Values estimated by a neural network for possibly hypothetical materials

Compound, Space group, System, Functional, Remark, Result
sodium molybdenum oxide (Na3MoO5), R3, -, ML-r2SCAN+U, -, shear modulus 18.8 GPa
intermetallic Ag5Al2(1 0 0), C2/c, -, ML-r2SCAN, -, work function 4.36 eV
amorphous Ag43In31Al26 oxide, -, -, ML-r2SCAN+rVV10, a learned potential made the glass, formation energy -1.80 eV/atom
Ba3PtP, P21/c, (001) surface, ML-r2SCAN+rVV10, -, work function 2.27 eV
C34H26O4, P-1, -, ML-r2SCAN, -, electronic permittivity by r2SCAN 3.24
amorphous Ga19Sb22Te59, -, -, an ML model of a learned potential, -, density 5.60 g/cm³
In0.5625Ga0.4375As0.875P0.125/GaAs0.9375P0.0625 on InP(001), -, -, ML-HSE06 + SOC, this method failed a lab check, hole barrier from the first layer into the second -0.19 eV
Ta4NbW5, P4/mmm, (103) surface, ML-r2SCAN, -, work function 4.59 eV